Estimates for ideal, clean interfaces

crystal  method  remark  work of separation [J/m²]
cubic Rh(100) on top of cubic Tl₂PtCl₆(100)  ML-predicted r2SCAN+rVV10  this method failed a lab check: work of separation  0.97
I4/mmm TaNi2(001) on P6/mmm YGa2(11-20)  ML-predicted r2SCAN+rVV10  -  3.49